crystal, symmetry, system, functional, remark, transition level above valence band (0/-1) [eV]
SmOH, R-3m, O-site vacancy (V(O)), ML-DD-RSH-CAM, further charges may be stable; 4f levels left out, 4.78
InAl₃N₄, Pm, N on the Al site (N(Al)), ML-hybrid DFT (HSE06), further charges may be stable, 2.30
Ag2Al2Se3O, C2, Al vacancy, ML-r2SCAN with HSE06 band edges, further charges may be stable, 0.75
K₃CrS₃, C2/m, F incorporated on the S sublattice (F(S)), ML-r2SCAN+rVV10 with HSE06 band edges, further charges may be stable, 2.04
AgZn₃InS₅, C222₁, Sr incorporated on the Ag sublattice (Sr(Ag)), ML-hybrid DFT (HSE06), further charges may be stable, 2.44
Li₃AlS₃, Pnma, Ca incorporated on the Li sublattice (Ca(Li)), ML-DD-RSH-CAM, further charges may be stable, 5.39
SrO, Fm-3m, Cl incorporated on the O sublattice (Cl(O)), ML-r2SCAN with HSE06 band edges, further charges may be stable, 5.13
MgZnSe₂, Pmn2₁, Li incorporated on the Mg sublattice (Li(Mg)), ML-r2SCAN+rVV10 with HSE06 band edges, further charges may be stable, 0.55
Cs₃Al₂P₃, P2₁/m, P-site vacancy (V(P)), ML-DD-RSH-CAM, further charges may be stable, 2.25
LaBiO₄, C2/c, Sn incorporated on the Bi sublattice (Sn(Bi)), ML-r2SCAN with HSE06 band edges, further charges may be stable, 1.24
SrCaPdO₃, Imm2, Sr-site vacancy (V(Sr)), ML-hybrid DFT (HSE06), further charges may be stable, 0.27
Mn2CdGeSeS3, Cm, S vacancy, ML-r2SCAN with HSE06 band edges, further charges may be stable, 1.70
Sr₄RhTaO₈, Cmmm, C incorporated on the O sublattice (C(O)), ML-DD-RSH-CAM, further charges may be stable, 2.33
Sc2O3, C2/m, C on O's site, ML-hybrid DFT (HSE06), further charges may be stable, 2.69
SiSe₂, P4₂/nmc, Se-site vacancy (V(Se)), ML-r2SCAN+rVV10 with HSE06 band edges, further charges may be stable, 1.28
AuCl, I4₁/amd, Te incorporated on the Cl sublattice (Te(Cl)), ML-r2SCAN+rVV10 with HSE06 band edges, further charges may be stable, 1.16
Cd2GeSiP4, I-4, Li on Cd's site, ML-hybrid DFT (HSE06), further charges may be stable, 0.02
SrB4S7, Pmn21, S on B's site, ML-hybrid DFT (HSE06), further charges may be stable, 1.61
In₆MoO₁₂, R-3, In on the Mo site (In(Mo)), ML-hybrid DFT (HSE06), further charges may be stable, 1.34
PaB₂NO₈, Pc, interstitial O (Oᵢ), ML-r2SCAN with HSE06 band edges, further charges may be stable, 2.49
SiS₂, Fdd2, N incorporated on the S sublattice (N(S)), ML-hybrid DFT (HSE06), further charges may be stable, 1.17
Zn2AlPN4, I-4, N on Al's site, ML-r2SCAN with HSE06 band edges, further charges may be stable, 2.52
SrMg2Si2O7, C2/c, Mg vacancy, ML-DD-RSH-CAM, further charges may be stable, 3.11
Ca₅HfZrCdS₁₀, Pm, Er incorporated on the Zr sublattice (Er(Zr)), ML-hybrid DFT (HSE06), further charges may be stable; 4f levels left out, 0.11
Ba₂TaN₃, Cmce, Ta-site vacancy (V(Ta)), ML-hybrid DFT (HSE06), further charges may be stable, 2.22
Mn₃AlAs₃, Cm, O incorporated on the As sublattice (O(As)), ML-hybrid DFT (HSE06), further charges may be stable, 0.74
ZnGaAsS, R3m, Li incorporated on the Zn sublattice (Li(Zn)), ML-DD-RSH-CAM, further charges may be stable, 0.04
CuBe₂GaS₄, I-4, P incorporated on the S sublattice (P(S)), ML-r2SCAN with HSE06 band edges, further charges may be stable, 1.22
Ga4AsP3, P-43m, Mg on Ga's site, ML-hybrid DFT (HSE06), further charges may be stable, 0.04
Rb₂Cu₂PuS₄, C2/m, S on the Rb site (S(Rb)), ML-r2SCAN+rVV10 with HSE06 band edges, further charges may be stable, 0.45
PNF₂, Cmc2₁, N-site vacancy (V(N)), ML-hybrid DFT (HSE06), further charges may be stable, 4.04
Ga2B2As2O9, Pbam, O vacancy, ML-r2SCAN with HSE06 band edges, further charges may be stable, 4.33